Values estimated by a neural network.

[ML-r2SCAN] NaHoSe2 (#166): high-frequency dielectric constant = 5.44